crystalline NbRe on amorphous ZrO2 by ML-r2SCAN (remark: a learned potential made the glass) => unrelaxed Wad 3.4 J/m2
SiO2 with a W3Re overlayer by ML-r2SCAN (remark: a learned potential made the glass) => unrelaxed Wad 1.9 J/m2
SiO2 with a MnZr overlayer by ML-r2SCAN (remark: a learned potential made the glass) => unrelaxed Wad 2.4 J/m2
SiO2 with an Y3Zn overlayer by ML-r2SCAN (remark: a learned potential made the glass) => unrelaxed Wad 3.3 J/m2
HfO2 with an Y3Mo overlayer by ML-r2SCAN (remark: a learned potential made the glass) => unrelaxed Wad 3.6 J/m2
HfO2 with a crystalline MoPd overlayer, interfacial oxygen 4.5 nm⁻² by ML-r2SCAN (remark: a learned potential made the glass) => unrelaxed Wad 2.6 J/m2
Al2O3 with a Mo3Ag overlayer by ML-r2SCAN (remark: a learned potential made the glass) => unrelaxed Wad 1.1 J/m2
ZrO2 with a Sn3Hf overlayer by ML-r2SCAN (remark: a learned potential made the glass) => unrelaxed Wad 1.2 J/m2
crystalline Pt3IrN4 on amorphous HfO2 with 7 O/nm² between them by ML-r2SCAN (remark: a learned potential made the glass) => unrelaxed Wad 2.8 J/m2
HfSiO4 with a crystalline MoVN2 overlayer by ML-r2SCAN (remark: a learned potential made the glass) => unrelaxed Wad 1.1 J/m2
SiO2 with an In3Ir overlayer by ML-r2SCAN (remark: a learned potential made the glass) => unrelaxed Wad 0.1 J/m2
ZrO2 with a crystalline YZrN2 overlayer by ML-r2SCAN (remark: a learned potential made the glass) => unrelaxed Wad 2.6 J/m2
HfO2 with a crystalline MoZr overlayer, interfacial oxygen 2 nm⁻² by ML-r2SCAN (remark: a learned potential made the glass) => unrelaxed Wad 3.5 J/m2
largely disordered LaRe on amorphous HfO2 with 4.5 O/nm² between them by ML-r2SCAN (remark: a learned potential made the glass) => unrelaxed Wad 3.4 J/m2
ZrO2 with a Ta3Ca overlayer by ML-r2SCAN (remark: a learned potential made the glass) => unrelaxed Wad 3.0 J/m2
Pt3Hf on amorphous HfSiO4 by ML-r2SCAN (remark: a learned potential made the glass) => unrelaxed Wad 1.2 J/m2
Al2O3 with a Pd3Y overlayer by ML-r2SCAN (remark: a learned potential made the glass) => unrelaxed Wad 1.9 J/m2
Al2O3 with a crystalline Ti3MoN4 overlayer by ML-r2SCAN (remark: a learned potential made the glass) => unrelaxed Wad 1.3 J/m2
ZrO2 with a Ni3Tl overlayer by ML-r2SCAN (remark: a learned potential made the glass) => unrelaxed Wad 0.6 J/m2
crystalline AlTl on amorphous Al2O3 by ML-r2SCAN (remark: a learned potential made the glass) => unrelaxed Wad 1.0 J/m2
ZrO2 with a crystalline HfNb overlayer, interfacial oxygen 2 nm⁻² by ML-r2SCAN (remark: a learned potential made the glass) => unrelaxed Wad 3.9 J/m2
BaGa on amorphous Al2O3 by ML-r2SCAN (remark: a learned potential made the glass) => unrelaxed Wad 1.9 J/m2
ZrO2 with a largely disordered La overlayer, interfacial oxygen 2 nm⁻² by ML-r2SCAN (remark: a learned potential made the glass) => unrelaxed Wad 4.5 J/m2
Al2O3 with a La3Ru overlayer by ML-r2SCAN (remark: a learned potential made the glass) => unrelaxed Wad 2.8 J/m2